{"compound": "MgNiO4Si olivine", "method": "ML-r²SCAN+U", "remark": "without LO-TO splitting", "highest Γ-point phonon frequency [cm^-1]": 993}
{"compound": "As2Mg2S3Te3Zn", "space_group": "Cm, monoclinic", "method": "ML-r²SCAN+rVV10", "remark": "without LO-TO splitting", "highest Γ-point phonon frequency [cm^-1]": 357}
{"compound": "β-NaFeO2-type MgN2Sn", "method": "ML-PBEsol", "remark": "without LO-TO splitting", "highest Γ-point phonon frequency [cm^-1]": 656}
{"compound": "Br2H6O2Sr", "space_group": "Imma, orthorhombic", "method": "ML-r²SCAN+rVV10", "remark": "without LO-TO splitting", "highest Γ-point phonon frequency [cm^-1]": 3775}